Machine-learning estimates for known or invented materials

Within ML-r2SCAN meta-GGA, the barium yttrium rhodium oxide Ba$_{3}$YRhO$_{6}$ [R$\bar{3}$c] (T/K = 300) is found to have a phonon thermal conductivity of the isotopically pure crystal of 5.8 W/mK. Li$_{3}$Fe(O$_{2}$)$_{3}$ [P6$_{3}$22] was studied in ML-r2SCAN meta-GGA, where its κ$_{L}$ (avg., isotopically pure, 300 K, r2SCAN-BTE) equals 5.0 W/mK. Ta₃SnCd₃Zn₃CsSe₁₂ [P1, #1] was studied in ML-r²SCAN+rVV10, where its κ$_{L}$ (avg., isotopically pure, 300 K, r2SCAN-BTE) equals 0.57 W/mK. Within ML-r2SCAN meta-GGA, Zn₂MgCu₃SbSiTe₈ [P4̄, #81] (temperature: 300) is found to have a κ$_{L}$ (avg., isotopically pure, 300 K, r2SCAN-BTE) of 3.4 W/mK. Within ML-r2SCAN meta-GGA, the yttrium molybdenum oxide Y$_{2}$MoO$_{6}$ [P2$_{1}$2$_{1}$2$_{1}$] (T/K = 300) is found to have a phonon thermal conductivity of the isotopically pure crystal of 2.76 W/mK. Within ML-r2SCAN meta-GGA, Al2Pd2SnGeSiO13 [P3] (temperature: 300) is found to have a κ$_{L}$ (avg., isotopically pure, 300 K, r2SCAN-BTE) of 21.3 W/mK. CsKS [Pnma] (at 300 K) was studied in ML-r²SCAN+rVV10, where its phonon thermal conductivity of the isotopically pure crystal equals 0.81 W/mK. Within ML-r2SCAN meta-GGA, the cesium lead germanide Cs$_{4}$Pb$_{3}$Ge [P$\bar{4}$3n] (temperature: 300) is found to have a κ$_{L}$ (avg., isotopically pure, 300 K, r2SCAN-BTE) of 0.240 W/mK. Within ML-r²SCAN+rVV10, HgSnS2 [Pmc21] is found to have a κ$_{L}$ (avg., isotopically pure, 300 K, r2SCAN-BTE) of 0.87 W/mK. Within ML-r2SCAN meta-GGA, the bismuth tin oxide Bi$_{2}$SnO$_{6}$ [C2] (T/K = 300) is found to have a phonon thermal conductivity of the isotopically pure crystal of 3.11 W/mK. Rb$_{4}$Ba$_{3}$(AsO$_{4}$)$_{3}$Cl [C2/c] (T/K = 300) was studied in ML-r2SCAN meta-GGA, where its phonon thermal conductivity of the isotopically pure crystal equals 0.70 W/mK. K2PdHgH6 [Fm-3m] (temperature: 300) was studied in ML-r²SCAN+rVV10, where its κ$_{L}$ (avg., isotopically pure, 300 K, r2SCAN-BTE) equals 2.53 W/mK. Within ML-r2SCAN meta-GGA, Nd$_{8}$Th$_{9}$C$_{3}$N$_{24}$ [Ama2] (T/K = 300) is found to have a phonon thermal conductivity of the isotopically pure crystal of 2.27 W/mK. Within ML-r2SCAN meta-GGA, the strontium iridium oxide SrIr$_{2}$O$_{6}$ [P$\bar{3}$1m] (T/K = 300) is found to have a phonon thermal conductivity of the isotopically pure crystal of 6.8 W/mK. ordered Al$_{0.5}$Ga$_{3.5}$C$_{3}$ [P$\bar{3}$] was studied in ML-r2SCAN meta-GGA, where its κ$_{L}$ (avg., isotopically pure, 300 K, r2SCAN-BTE) equals 9.7 W/mK. Within ML-r²SCAN+rVV10, the potassium tin selenide K$_{2}$Sn$_{3}$Se$_{24}$ [C222$_{1}$] (T/K = 300) is found to have a phonon thermal conductivity of the isotopically pure crystal of 0.302 W/mK. Within ML-r²SCAN+rVV10, the barium hafnium tin sulfide BaHf$_{2}$SnS$_{6}$ [P2$_{1}$/m] (T/K = 300) is found to have a phonon thermal conductivity of the isotopically pure crystal of 1.56 W/mK. LaBN2 [P-1] (at 300 K) was studied in ML-r2SCAN meta-GGA, where its phonon thermal conductivity of the isotopically pure crystal equals 4.3 W/mK. the gadolinium indium oxide Gd$_{3}$In$_{5}$O$_{12}$ [Ia$\bar{3}$d] was studied in ML-r2SCAN meta-GGA, where its κ$_{L}$ (avg., isotopically pure, 300 K, r2SCAN-BTE) equals 2.22 W/mK. Within ML-r2SCAN meta-GGA, Na4LiY3F14 [Cmcm] (at 300 K) is found to have a phonon thermal conductivity of the isotopically pure crystal of 1.44 W/mK. Within ML-r2SCAN meta-GGA, the calcium copper fluoride Ca$_{2}$CuF$_{6}$ [Cmce] (T/K = 300) is found to have a phonon thermal conductivity of the isotopically pure crystal of 4.0 W/mK. Within ML-r²SCAN+rVV10, the beryllium manganese telluride Be$_{2}$MnTe$_{3}$ [Cc] (T/K = 300) is found to have a phonon thermal conductivity of the isotopically pure crystal of 17.3 W/mK. Within ML-r2SCAN meta-GGA, LiLa$_{2}$Zn$_{7}$SbAs$_{6}$ [Pc] (T/K = 300) is found to have a phonon thermal conductivity of the isotopically pure crystal of 1.52 W/mK. Within ML-r²SCAN+rVV10, Be2Si3F16 [C2] (temperature: 300) is found to have a κ$_{L}$ (avg., isotopically pure, 300 K, r2SCAN-BTE) of 1.76 W/mK. Within ML-r2SCAN meta-GGA, AgC$_{2}$O$_{7}$ [P$\bar{1}$] (T/K = 300) is found to have a phonon thermal conductivity of the isotopically pure crystal of 1.77 W/mK. Within ML-r²SCAN+U, Ba2V(BO3)2 [C2/m] (at 300 K) is found to have a phonon thermal conductivity of the isotopically pure crystal of 3.11 W/mK. ZnSiAg$_{4}$Se$_{2}$S$_{3}$ [P1] was studied in ML-r2SCAN meta-GGA, where its κ$_{L}$ (avg., isotopically pure, 300 K, r2SCAN-BTE) equals 0.38 W/mK. Within ML-r²SCAN+rVV10, the zinc beryllium platinum sulfide Zn$_{8}$Be$_{7}$PtS$_{16}$ [P1] (T/K = 300) is found to have a phonon thermal conductivity of the isotopically pure crystal of 8.8 W/mK. ordered Cd$_{0.125}$Mg$_{0.875}$O [P3m1] was studied in ML-r2SCAN meta-GGA, where its κ$_{L}$ (avg., isotopically pure, 300 K, r2SCAN-BTE) equals 29.5 W/mK. Within ML-r2SCAN meta-GGA, SrGa$_{2}$Si$_{2}$O$_{8}$ feldspar (T/K = 300) is found to have a phonon thermal conductivity of the isotopically pure crystal of 1.26 W/mK. Within ML-r²SCAN+rVV10, HgGa$_{4}$As$_{4}$Se [R3m] is found to have a κ$_{L}$ (avg., isotopically pure, 300 K, r2SCAN-BTE) of 4.2 W/mK. Tl2Ca2Pb2Mg3Ge4S16 [I-42d] (temperature: 300) was studied in ML-r2SCAN meta-GGA, where its κ$_{L}$ (avg., isotopically pure, 300 K, r2SCAN-BTE) equals 0.43 W/mK.